Estimates, from a fitted model

Columns: ML-estimated fundamental band gap [electronvolts]; ML-estimated shear modulus [GPa]; ML-estimated mean atomic volume [Å^3]; ML-estimated formation enthalpy [eV atom⁻¹]; ML-estimated bulk modulus B [gigapascals]
Zn$_{3}$TaP$_{3}$Se$_{5}$ 1.48, 23.4, 22.3, -0.61, 38.3
TmSmRbCsS$_{4}$ 3.54, 27.3, 28.4, -2.1, 45.4
TlGd$_{3}$GeS$_{7}$ 2.54, 29.7, 22.5, -1.6, 60
NaLaTe2 2.33, 15.9, 34.3, -1.6, 28.0
MnBaH$_{9}$ (P6$_{3}$/mmc, no. 194) 2.60, 19.2, 9.94, -0.18, 27.1
ErTmI2O2 4.20, 24.1, 23.3, -3.0, 41.5
Na$_{6}$Si$_{2}$Te$_{5.6}$Se$_{1.4}$ 2.04, 8.8, 30.1, -0.8, 20.4
PdB$_{2}$S$_{3}$F$_{2}$ 2.12, 13.3, 16.66, -1.2, 22.3
GaZn$_{2}$AgS$_{4}$ 2.81, 27.8, 20.5, -0.8, 73
Rb$_{0.04}$Ag$_{6.96}$Se$_{4}$ 0.47, 14.3, 21.0, -0.13, 60
AlV$_{4}$Se$_{8}$ (F$\bar{4}$3m, no. 216) 0.19, 38.3, 19.79, -0.9, 88
Y$_{2}$CdTe$_{4}$ 1.19, 16.3, 33.8, -1.3, 45.2
LiBi$_{3}$Br$_{2}$O$_{4}$ 2.96, 23.2, 18.70, -1.4, 49.6
Ba$_{0.07}$Cd$_{0.93}$S 2.44, 17.3, 25.3, -0.9, 58
Ag$_{3}$Ga$_{5}$SrTe$_{10}$ 0.94, 16.3, 29.3, -0.50, 33.1
Fe0.25Mg0.75Sb2Te 0.50, 24.7, 27.8, -0.35, 44.4